ML-HSE06 + SOC predicts that the junction between Cd0.0625Mg0.9375S0.75Te0.25 and InAs1−xPx (x = 0.8125) on In0.875Al0.125P(001) (remark: this method failed a lab check) has a conduction band offset ΔEc (positive if lower in Cd0.0625Mg0.9375S0.75Te0.25) of -0.9 eV.
ML-HSE06 + SOC predicts that the junction between In0.75Al0.25As0.3125P0.125Sb0.5625 and AlxGa1−xSb (x = 0.5625) on MgS0.3125Te0.6875(001) (remark: this method failed a lab check) has a conduction band offset ΔEc (positive if lower in In0.75Al0.25As0.3125P0.125Sb0.5625) of 0.7 eV.